Estimates for ideal, clean interfaces

P4/mmm TaRu(110) on Fmmm Cs2P3(111)
functional: ML-predicted r2SCAN+rVV10
remark: this method failed a lab check: work of separation
work per unit area to separate the interface into two free surfaces: 1.9 J/m2

CuPd(110) deposited on 4H-type SiC(11−20)
functional: ML-predicted r2SCAN+rVV10
remark: this method failed its lab check
reversible work per unit area to separate the interface into two free surfaces: 3.1 J/m2

Ta2Si(211)/δ-NbN(100) interface
functional: ML-predicted r2SCAN+rVV10
work per unit area to separate the interface into two free surfaces: 2.8 J/m2

R-3m TlBiS2(01-12) on R-3m B(10-11)
functional: ML-predicted r2SCAN+rVV10
work per unit area to separate the interface into two free surfaces: 2.1 J/m2

RuAl2(001)/BaH2(001) interface
functional: ML-predicted r2SCAN+rVV10
work per unit area to separate the interface into two free surfaces: 1.2 J/m2

LaH2(111)/RbLuSe2(0001) interface
functional: ML-predicted r2SCAN+rVV10
remark: this method failed a lab check: work of separation
work per unit area to separate the interface into two free surfaces: 0.2 J/m2

VNi3(101)/La2BiO2(101) interface
functional: ML-predicted r2SCAN+rVV10
work per unit area to separate the interface into two free surfaces: 2.4 J/m2

Ba2In2O5(100)/AlO2H(100) interface
functional: ML-predicted r2SCAN+rVV10
work per unit area to separate the interface into two free surfaces: 1.3 J/m2